PtHoSb (space group #216)
functional: ML-r2SCAN
remark: 4f levels left out
estimated Eg: 0.3 eV

bilayer Ta2Te
functional: ML-r2SCAN+rVV10
remark: this method failed a lab check
work of adhesion: 0.52 J/m2

NiLuGe2 (space group #63), neutral Va_Ge defect, μ_Ge at the Ge-rich limit
functional: ML-r2SCAN
formation energy E_f: 1.0 eV

RbH2 (space group #12)
functional: ML-r2SCAN
effective mass (holes): 2.1 m_0

Zr3Mg3N (space group #227), (111) facet
functional: ML-r2SCAN+rVV10
specific surface energy: 1.4 J/m2

a-In2O3–Ga2O3–Al2O3–GeO2 (73.8 mol% In2O3, 12.6 mol% Ga2O3, 7.8 mol% Al2O3, 5.8 mol% GeO2)
functional: ML-r2SCAN+rVV10
remark: a learned potential made the glass
density ρ: 6.4 g/cm³

GaCu8Sc3 (space group #156)
functional: ML-r2SCAN
ΔEf: -0.3 eV/atom

Rb2U2Te3Rh2Se3 (space group #147)
functional: ML-r2SCAN+rVV10
shear modulus: 20 GPa

Bi4La2Sr2P (space group #11)
functional: ML-r2SCAN+rVV10
compression modulus: 42 GPa

ZrLi2O3 (space group #15), neutral Va_O defect, μ_O at the O-rich limit
functional: ML-r2SCAN
formation energy E_f: 7.0 eV

Ir(001) on PbF2(111) (fluorite structure)
functional: ML-r2SCAN+rVV10
remark: this method failed a lab check
interfacial work of separation: 1.0 J/m2

Li3Co7As22 (space group P32)
functional: ML-HSE06
estimated Eg: 0.1 eV

AlCd2LiTe4 (space group #31), one lithium and one aluminum atom with their lattice sites swapped, charge: 0
functional: ML-r2SCAN+rVV10
formation energy of a pair of neighbouring anti-site defects: 1.1 eV

Pb2Be2AsP3 (space group #5), (100) facet
functional: ML-r2SCAN+rVV10
specific surface energy: 0.9 J/m2

InGaO3(11-20)/CdZnTe2(100) [zincblende (110)] heterointerface
functional: ML-r2SCAN+rVV10 with HSE06 band edges
valence band step from CdZnTe2 to InGaO3: -2.5 eV

ZnAlSiAs3 (space group C2221)
functional: ML-HSEsol
static dielectric constant κ: 11

a-Si0.48Al0.32Y0.2O0.89N0.57
functional: ML-r2SCAN+rVV10
remark: a learned potential made the glass
energy of formation from the elements: -2.4 eV/atom

Mo8W3Ta (space group #65)
functional: ML-r2SCAN
unscreened plasma frequency: 7.1 eV

Fe8TbAc21O45 (space group #45)
functional: ML-r2SCAN+U
shear modulus: 53 GPa

interface between V2B3 and AlGaN2(000-1)
functional: ML-r2SCAN
specific interfacial energy: 2.1 J/m2

Cd2PdO4 (space group Pbam), Pd migration by the vacancy mechanism, charge: 2, path: the easiest
functional: ML-r2SCAN on a learned potential's paths
migration barrier: 2.1 eV

a-ZrO2–Ga2O3–In2O3 (77.3 mol% ZrO2, 19 mol% Ga2O3, 3.7 mol% In2O3)
functional: ML-r2SCAN with HSE06's shift
remark: a learned potential made the glass; this method failed a lab check
estimated E_Tauc: 4.9 eV

MgSb3O4F17 (space group #83)
functional: ML-r2SCAN+rVV10, without spin-orbit coupling, over all directions
electron effective mass m*: 12 m_0

In4RhPd3 (space group #25)
functional: ML-r2SCAN
shear modulus: 37 GPa